ML estimates for real and hypothetical materials (not simulated directly).

| compound | functional | remark | unrelaxed interfacial separation energy per unit area [J m-2] |
|---|---|---|---|
| crystalline MoC/a-Al2O3 interface, interfacial oxygen 4.5 nm⁻² | ML-r2SCAN meta-GGA | a learned potential made the glass | 2.19 |
| largely disordered WPd/a-HfO2 interface, interfacial oxygen 4.5 nm⁻² | ML-r2SCAN meta-GGA | a learned potential made the glass | 2.75 |
| largely disordered Cd3Al/a-ZrO2 interface, interfacial oxygen 4.5 nm⁻² | ML-r2SCAN meta-GGA | a learned potential made the glass | 3.55 |
| Ca3Y on amorphous HfO2 | ML-r2SCAN meta-GGA | a learned potential made the glass | 3.18 |
| crystalline W3Ti/a-ZrO2 interface, interfacial oxygen 4.5 nm⁻² | ML-r2SCAN meta-GGA | a learned potential made the glass | 3.68 |
| crystalline Mg3ScN4/a-Al2O3 interface | ML-r2SCAN meta-GGA | a learned potential made the glass | 2.60 |
| Sb3Zn on amorphous HfO2 | ML-r2SCAN meta-GGA | a learned potential made the glass | 0.50 |
| crystalline Hf3CrN4/a-ZrO2 interface, interfacial oxygen 2 nm⁻² | ML-r2SCAN meta-GGA | a learned potential made the glass | 4.60 |
| PtRh/a-HfSiO4 interface | ML-r2SCAN meta-GGA | a learned potential made the glass | 0.81 |
| largely disordered Be3Pt/a-HfO2 interface | ML-r2SCAN meta-GGA | a learned potential made the glass | 3.46 |
| largely disordered LuPt on amorphous HfO2 | ML-r2SCAN meta-GGA | a learned potential made the glass | 3.79 |
| Sn3Cr/a-HfO2 interface, interfacial oxygen 4.5 nm⁻² | ML-r2SCAN meta-GGA | a learned potential made the glass | 2.17 |